Compound; Theory; Remark; Predicted E_gap (incl. tail states) [eV]
amorphous germanium tantalum aluminum oxynitride (Ge₀.₃₈Ta₀.₃₂Al₀.₃O₁.₀₀₅N₀.₆₇); ML-DFT-r2SCAN; a learned potential made the glass; 2.65